Machine-learning estimates, not calculations

| Crystal | Functional | Remark | Work of separation [J m⁻²] |
|---|---|---|---|
| Pm-3m ScF3(110) on Fm-3m NaBr(110) | ML-predicted r2SCAN+rVV10 | - | 0.79 |
| Cmcm ScGe(111) on P-3m1 BaMg2Sb2(0001) | ML-predicted r2SCAN+rVV10 | this method failed a lab check: work of separation | 1.01 |
| P4/nmm HfSiS(001) on Fm-3m GeTe(100) | ML-predicted r2SCAN+rVV10 | this method failed a lab check: work of separation | 0.29 |
| cadmium(0001)/rutile-type germanium dioxide (100) interface | ML-predicted r2SCAN+rVV10 | this method failed a lab check: a work of adhesion's change between two substrates | 0.53 |
| orthorhombic magnesium silicon nitride (010) with a tetragonal Nb5Se4(100) overlayer | ML-predicted r2SCAN+rVV10 | this method failed a lab check: work of separation | 0.36 |
| wolframite-type zinc tungstate (110) with a cubic Co2MnSi(111) overlayer | ML-predicted r2SCAN+rVV10 | this method failed a lab check: work of separation | 2.22 |
| hexagonal magnesium(0001) with a face-centered cubic thorium(111) overlayer | ML-predicted r2SCAN+rVV10 | - | 1.65 |
| orthorhombic IrGe(101) with a D03 LaMg3(111) overlayer | ML-predicted r2SCAN+rVV10 | - | 3.03 |
| orthorhombic molybdenum trioxide (100) with a tetragonal lithium cyanamide (101) overlayer | ML-predicted r2SCAN+rVV10 | - | 0.46 |
| F-43m AlP(100) on Fm-3m Li2Te(111) | ML-predicted r2SCAN+rVV10 | - | 0.91 |
| 3C-Ag(110) with a β-Ta2N(11-2-1) overlayer | ML-predicted r2SCAN+rVV10 | - | 2.42 |
| trigonal CaMg2As2(0001) with an orthorhombic scandium(III) sulfide (001) overlayer | ML-predicted r2SCAN+rVV10 | - | 0.79 |
| titanium aluminide (101)/O-terminated PtCoO2(0001) interface | ML-predicted r2SCAN+rVV10 | this method has passed no lab check, and failed one on pairs that react | 4.74 |
| C2/m BiS2(10-1) on P4/nmm BaZrN2(001) | ML-predicted r2SCAN+rVV10 | - | 1.19 |
| I4/m Ti5Se4(100) on I4/mmm Gd2BiO2(001) | ML-predicted r2SCAN+rVV10 | - | 1.43 |
| cubic calcium sulfide (100) with a tetragonal zinc germanium arsenide (110) overlayer | ML-predicted r2SCAN+rVV10 | - | 0.48 |
| magnesium(0001)/baddeleyite-type zirconia(−111) interface | ML-predicted r2SCAN+rVV10 | this method failed a lab check: a work of adhesion's change between two substrates | 0.99 |
| Pm-3m TmIn3(110) on Fd-3m LaRh2(110) | ML-predicted r2SCAN+rVV10 | - | 3.11 |
| orthorhombic hafnium pentatelluride (021) with a hexagonal Nb2AlC(0001) overlayer | ML-predicted r2SCAN+rVV10 | - | 2.66 |
| titanium(0001)/Ca-terminated calcium zirconate (010) interface | ML-predicted r2SCAN+rVV10 | this method failed a lab check: a work of adhesion's change between two substrates | 1.81 |
| orthorhombic yttrium orthoaluminate (110) with a tetragonal magnesium hydride (101) overlayer | ML-predicted r2SCAN+rVV10 | - | 1.6 |
| rhombohedral rhodium trifluoride (01-12) with a rhombohedral ZnPtF6(01-12) overlayer | ML-predicted r2SCAN+rVV10 | - | 1.76 |
| tetragonal diiron boride (101) with a B2 LiTl(110) overlayer | ML-predicted r2SCAN+rVV10 | - | 2.06 |
| tetragonal copper indium sulfide (110) with an orthorhombic La2TiO5(001) overlayer | ML-predicted r2SCAN+rVV10 | - | 1.29 |